1. Ba<sub>2</sub>MnAs<sub>2</sub> (space group Cmc2<sub>1</sub>, No. 36), arsenic vacancy: ML-r2SCAN+rVV10 with HSE06 band edges (remark: further charges may be stable) transition level above valence band (+1/0) 1.3 eV
2. IOF<sub>3</sub> (space group P2<sub>1</sub>2<sub>1</sub>2<sub>1</sub>, No. 19): ML-r2SCAN and r2SCAN+rVV10 static dielectric constant 8
3. Lu<sub>4</sub>Co<sub>9</sub>SiTeSe<sub>12</sub> (space group Pmm2, No. 25): ML-r2SCAN phonon-limited resistivity at 300 K 123 μΩ cm
4. Bi in Pt at 800 K: ML-r2SCAN free energy of segregation to grain boundaries -0.7 eV
5. crystalline NiRh–a-HfO<sub>2</sub> interface: ML-r2SCAN (remark: a learned potential made the glass; this method failed a lab check) effective work function 4.8 eV
6. IrPS (space group P2<sub>1</sub>3, No. 198), fluorine-on-sulfur substitution: ML-r2SCAN with HSE06 band edges (remark: further charges may be stable) transition level above valence band (+1/0) 2.0 eV
7. Sr<sub>2</sub>Ca<sub>4</sub>Be<sub>3</sub>Sb<sub>6</sub>(120) (space group P2<sub>1</sub>2<sub>1</sub>2<sub>1</sub>, No. 19): ML-r2SCAN+rVV10 surface energy 0.8 J/m²
8. HfZnAsN (space group P21), temperature: 300: ML-r2SCAN mean lattice thermal conductivity with one isotope of each element at 300 K by the Boltzmann equation in r2SCAN 6 W/(m K)
9. Hf3Zr6Ta4Nb2Ni2Ag (space group R-3m): ML-r2SCAN shear modulus 50 GPa
10. 4H-SiC covered by a-P<sub>0.8</sub>Sc<sub>0.2</sub>O<sub>2.3</sub>: ML-r2SCAN with hybrid band edges (remark: a learned potential made the glass; this method failed a lab check) electron barrier 4.2 eV
11. Cs<sub>2</sub>KAm<sub>2</sub>Si<sub>4</sub>O<sub>14</sub> (space group Cm, No. 8), O<sub>i</sub> migration, path: the easiest: ML-r2SCAN on a learned potential's paths migration barrier 1.1 eV
12. C10H7Br2NO3S (space group P-1), (001) surface: ML-r2SCAN+rVV10 surface energy 0.1 J/m²